The following values are all machine-learning estimates of the named functional's results, rather than calculations or measurements. Some random noise has been added.

The surrogate r2SCAN interfacial segregation energy (energy at the preferred interface site, taking the semiconductor interior as zero) for an interstitial Mo atom at the buried interface of HfGe (FeB type)-covered Si(111) (remark: an idealized interface) is -2.9 eV.
The association energy (energy released on pairing, with all species neutral) for one B atom in place of a host Ge atom in the first coordination shell of Ca on the Ge sublattice in SiGe, ordered as zinc blende (the real alloy is random), according to surrogate HSE06, is about 0.30 eV.
This section concerns BaO-ended BaTiO3(001) (cubic perovskite structure) covered first with 9.5 atoms/nm² of Cl and then with Nb(110) (remark: this method failed a lab check: a work of adhesion's change between two substrates), whose interfacial work of separation (both surfaces relaxed, impurity retained by the one that binds it more strongly) in surrogate r2SCAN+rVV10 is 0.8 J/m².
Density functional theory with surrogate HSE06 puts the defect binding energy (pair and separate parts all uncharged, positive means bound) for Re on the Hf sublattice adjacent to vanadium on the Hf sublattice in monoclinic HfO2 at about 3.90 eV.
For an extra Nb atom between lattice sites located at the SiGe(001)/amorphous La0.6Sc0.4O1.5 boundary (remark: an idealized interface; a learned potential made the glass), the surrogate r2SCAN energy of segregation (dopant at the optimal interface site minus dopant in the semiconductor) is about -1.9 eV.
The value we adopt for the surrogate HSE06 neutral-state binding energy of the nearest-neighbour pair of the V_Mo defect and a single La atom replacing Mo in monolayer MoS2 is about 1.3 eV.
Checked the surrogate HSE06 binding energy (cost of moving the two defects far apart, all species neutral) for the Bi-on-As substitution immediately neighbouring Cd substituting for B in BAs and got 0.0 eV.
The surrogate r2SCAN number for the solute segregation energy (energy with the dopant at its preferred interface site less that with it in the semiconductor) of substitutional Te at an interface site in the V/Si(110) stack (remark: an idealized interface) is -2.0 eV.
In the surrogate r2SCAN description of Al3Sc(111) bonded to C54-type TiSi2(111) with 4.5e14 H atoms per square centimetre in between (remark: not checked against measurements), the relaxed work of adhesion is about 1.4 J/m2.
The surrogate r2SCAN prediction for the interface segregation energy of the Ta_i defect at the interface of SiGe(110) with an overlayer of Li (remark: an idealized interface) is -0.5 eV.
With the surrogate HSE06 functional, the neutral-state binding energy for Ag at an interstitial site adjacent to substitutional Fe in germanium works out to 1.4 eV.
Modelling the first-neighbour pair formed by Ru substituting for B and Br substituting for N in bulk hexagonal BN (remark: all defects neutral) with surrogate HSE06, one finds that the pairwise binding energy is 5.1 eV.
For a system consisting of a defect pair in La2O3 (P-3m1) with Na at an interstitial site next to Nb at an interstitial site, the surrogate HSE06 pair binding energy (energy of the isolated neutral defects minus that of the neutral pair) is 1.0 eV.
As for Zr at an interstitial site next to substitutional S on the Te site in zinc-blende CdTe, the binding energy (neutral pair relative to its separate neutral parts, positive if bound) with surrogate HSE06 comes out at about 0.40 eV.
The surrogate HSE06 value of the neutral-pair binding energy for a single Si atom replacing O next to a single Ru atom replacing Hf in monoclinic HfO2 is 3.7 eV.
Entry for one Na atom in an interstitial position as a nearest neighbour of Ba on a host lattice site in germanium: surrogate HSE06 pair binding energy (neutral charge states, negative if unbound) = 1.74 eV.
Checked the surrogate HSE06 neutral-state binding energy for the Ge-on-Ga substitution as a nearest neighbour of Te on the O sublattice in crystalline InGaZnO4, with Ga and Zn ordered in rows and got -0.7 eV.
